ML estimates for known or invented materials.

According to ML-r2SCAN, Ba3TiO5 (space group R3c) (remark: without LO-TO splitting) has a highest phonon wavenumber at q = 0 (without LO–TO splitting) of 760 cm⁻¹.
At the ML-r²SCAN+rVV10 with HSE06 band edges level, interstitial Zn in ZnSbS2 (space group Pnma) (in the growth that favours it most) (remark: further charges may be stable) shows a formation energy (E_F = E_g/2) of 2.03 eV.
According to ML-r2SCAN, the ZnS(110)–NbB2 interface has an interfacial energy of 0.99 J/m2.
At the ML-r2SCAN level, BiO(NO3) (bismuthyl nitrate) (space group #14) shows a heat of formation of -0.77 eV/atom.
According to ML-r²SCAN+U, FeTaO4 (space group P2/c) (remark: without LO-TO splitting) has a highest phonon wavenumber at q = 0 (without LO–TO splitting) of 823 cm⁻¹.
According to ML-r2SCAN, (SF3)(BF4) (trifluorosulfonium tetrafluoroborate) (space group #62) has a valence-band hole effective mass of 18.9 mₑ.
According to ML-r2SCAN, Pt2Ca2Ge (space group #2) has a bulk elastic modulus of 82 GPa.
At the ML-r²SCAN+rVV10 level, Se-S-Si-Ge glass (22 at.% S, 12 at.% Si and 7 at.% Ge, balance Se) (remark: a learned potential made the glass) shows a Young's modulus of elasticity of 11.4 GPa.
At the ML-r2SCAN level, xenotime terbium phosphate (calculated at 300 K) shows a κ_L (isotopically pure) of 16.3 W m⁻¹ K⁻¹.
According to ML-HSE06+SOC, an In0.3125Ga0.6875As0.1875Sb0.8125/Al0.125Ga0.875As0.8125Sb0.1875 heterostructure on a (001) AlAs0.55Sb0.45 substrate (remark: this method failed a lab check) has an electron barrier from In0.3125Ga0.6875As0.1875Sb0.8125 into Al0.125Ga0.875As0.8125Sb0.1875 of -0.20 eV.
According to ML-r²SCANh, CaTe2O7 (space group #74) has a static ε_r of 11.8.
At the ML-r2SCAN level, Sn2Co2Mg (space group #59) shows a plasma frequency of 2.72 eV.
At the ML-r²SCAN+rVV10 level, In(101) on Ta-ended Ta2AlC(0001) (211 MAX structure) (remark: this method failed a lab check) shows a W_sep of 3.16 J/m2.
According to ML-r2SCAN, MoBi4TeO12 (space group #4) has an ion-clamped dielectric constant of 5.54.
At the ML-PBEsol level, Mg4NaO4 (space group #87) shows an estimated energy band gap of 0.00 eV.
At the ML-r²SCAN with HSE06 band edges level, the diamond(001)–RhSb interface (remark: this method failed a lab check) shows an n-type SBH of 4.45 eV.
According to ML-HSEsol, CaSn3Se4 (space group R3m) has an estimated energy band gap of 0.36 eV.
According to ML-HSE06, NiNaRbP2 (space group #63) has an estimated energy band gap of 1.44 eV.
According to ML-r²SCAN+rVV10 with HSE06 band edges, Sc(10-10)/ML MoTe2 (remark: this method failed a lab check) has an n-type SBH of 0.76 eV.
According to ML-r²SCAN+rVV10, CuAs2 (space group P21/c) has an isotropic average of the lattice thermal conductivity tensor at 300 K without isotopic disorder (phonon Boltzmann equation, r2SCAN meta-GGA) of 2.37 W m⁻¹ K⁻¹.
At the ML-HSE06 level, In2AgAsSe2 (space group #119) shows an estimated energy band gap of 0.55 eV.
At the ML-r2SCAN level, Ba2NbO9Sb2F (space group #4) shows a bulk elastic modulus of 105 GPa.
According to ML-r²SCAN+rVV10 with HSE06 band edges, Sn(100) on CaCO3(10−14) (calcite structure) has an n-type SBH of 3.68 eV.
According to ML-r2SCAN, PdBi2O4 (space group #14) has a valence-band hole effective mass of 1.63 mₑ.
According to ML-r2SCAN, SnIrTe (space group #61) has an estimated energy band gap of 0.60 eV.
At the ML-r²SCAN+rVV10 level, HfAlSiON glass (21.7 at.% Hf, 14.4 at.% Al, 2.7 at.% Si, 42.8 at.% O and 18.4 at.% N) (remark: a learned potential made the glass) shows a Young's modulus of elasticity of 162 GPa.
At the ML-r²SCAN with HSE06 band edges level, the Si(110)–TaRu interface, with segregated Sc (remark: this method failed a lab check) shows an n-type SBH of 0.47 eV.
At the ML-HSE06 level, Mn2Ca12Sb3N7 (space group #164) shows an estimated energy band gap of 0.13 eV.
At the ML-r²SCAN+rVV10 level, indium gallium silicon oxide glass (Ga/(In+Ga+Si) = 0.33, Si/(In+Ga+Si) = 0.07) (remark: a learned potential made the glass) shows a formation energy of -1.95 eV/atom.
At the ML-r²SCAN+rVV10 level, Fm-3m NaBr(100) on Fddd Sc2S3(001) (remark: this method failed a lab check) shows a W_sep of 0.51 J/m2.
At the ML model of a learned potential level, amorphous As68Tm32 oxide shows a dens. of 4.48 g/cm3.
At the ML-HSE06 level, Bi on Si's site in Sr2MgSi2O7 (space group C2/c) (remark: further charges may be stable) shows a transition level ε(+/0) measured from the VBM of 3.16 eV.